formula & space group & case & functional & remark & result \\
\hline
Pd$_{3}$Mn & Pm$\bar{3}$m & (111) surface plane & ML-r2SCAN & - & adsorption energy of H by r2SCAN -0.57 eV \\
La$_{5}$As$_{4}$Se & Immm & (010) surface plane & ML-r2SCAN & - & adsorption energy of F by r2SCAN -1.93 eV \\
film of hexagonal NbSi$_{2}$ (0001) on tetragonal NiF$_{2}$ (100) & - & - & ML-r2SCAN+rVV10 with HSE06 band edges & this method failed a lab check & electron barrier 2.46 eV \\
TiTaCNBr$_{2}$ & Pmm2 & - & ML-r2SCAN & - & estimated band gap 0.09 eV \\
monolayer HfS2 on Ru(11-20) & - & - & ML-r2SCAN+rVV10 & - & unrelaxed work of separation 2.78 J/m² \\
TiWCr4 & F-43m & neutral W vacancy, W-rich & ML-r2SCAN & - & defect formation energy 3.53 eV \\
Mn$_{4}$SiSe$_{2}$ & I4/mmm & - & ML-r2SCAN & - & bulk modulus 22.6 GPa \\
Si$_{3}$WSeO$_{12}$ & I4$_{1}$/acd & - & ML-r2SCAN & - & hole mass 5.6 m_e \\
TlSbBrF$_{3}$ & P$\bar{1}$ & (001) surface plane, from the bulk band edges & ML-HSE06 & - & ionization energy 6.86 eV \\
ZnMn$_{3}$Te$_{4}$ & P$\bar{4}$3m & - & ML-HSE06 & - & estimated band gap 2.57 eV \\
zirconium calcium titanium oxide glass (Ca/(Zr+Ca+Ti) = 0.21, Ti/(Zr+Ca+Ti) = 0.11) & - & - & ML-r2SCAN with HSE06's shift & a learned potential made the glass; this method failed a lab check & estimated Tauc gap 4.67 eV \\
Ge (111)–ScRh interface & - & - & ML-r2SCAN & - & interface energy 0.45 J/m² \\